Neural-network predictions for materials that may not exist (not first-principles results):

We ran ML-r²SCAN+rVV10 with HSE06 band edges on an AlSb(110)/CaMg2N2(10-11) junction, coincidence cell 3 and found that its valence offset (film less substrate) is 0.52 eV. When an In0.1875Al0.25Ga0.5625As0.375P0.625/In0.3125Ga0.6875As0.9375P0.0625 heterostructure, (001) orientation, at the in-plane lattice constant of InP is calculated with ML-HSE06 + SOC (remark: this method failed a lab check), the hole barrier from the first layer into the second is -0.21 eV. We ran ML-RPBE on the (201) facet of La5PtIn2 [Pbam] and found that its adsorption energy of Cl by RPBE is -2.83 eV. We ran ML-DFT (r2SCAN) on the (10-12) facet of C9H13ClN2O2 [P-3m1] and found that its ionization potential is 5.60 eV. When amorphous Si-B-Zr-O-N (cation ratio Si:B:Zr = 39:33:28, N/(N+O) = 0.4) is calculated with ML-r²SCAN+rVV10 (remark: a learned potential made the glass), the formation energy is -2.22 eV/atom. We ran ML-r²SCAN+rVV10 with HSE06 band edges on the point defect O_{Cl} in PrOCl (praseodymium oxychloride) [P4/nmm] (remark: further charges may be stable; 4f levels left out) and found that its transition level above valence band (0/-1) is 2.33 eV. We ran ML-DFT (r2SCAN) on PdRhAlS4 [Imma] and found that its formation energy is -0.75 eV per atom. When AgScS2 [I-42d] is calculated with ML-HSE06, on the structure from r²SCAN+rVV10, the electronic permittivity in HSE06 is 5.40.